Estimated by a model fitted to DFT

crystal, functional, remark, result
cubic CdSe(111)A/tetragonal La2O2Te(102) stack, surrogate r2SCAN+rVV10, -, work of separation per unit area 0.65 J/m^2
P21/c Ag2SiS3(001) on P42/mnm CoF2(110), surrogate r2SCAN+rVV10, -, work of separation per unit area 0.46 J/m^2
Hf(0001)–ruthenium diboride-structured OsB2(110) interface, surrogate r2SCAN+rVV10, "this method has passed no lab check, and failed one on pairs that react", interface separation energy 5.28 J/m^2
α-V2C(010)/hexagonal Cr2AlC(0001) stack, surrogate r2SCAN+rVV10, -, work of separation per unit area 5.33 J/m^2
L12 Ni3Si(111)/cubic ScSb(100) stack, surrogate r2SCAN+rVV10, -, work of separation per unit area 2.23 J/m^2
I-4 Ti3Ge(110) on Pnma HfSi(001), surrogate r2SCAN+rVV10, -, work of separation per unit area 2.98 J/m^2
P63/mmc Pt2B(0001) on Fm-3m HgF2(111), surrogate r2SCAN+rVV10, this method failed a lab check: work of separation, work of separation per unit area 1.51 J/m^2
tetragonal CuAu(001)/orthorhombic Pd7Se4(010) stack, surrogate r2SCAN+rVV10, -, work of separation per unit area 3.01 J/m^2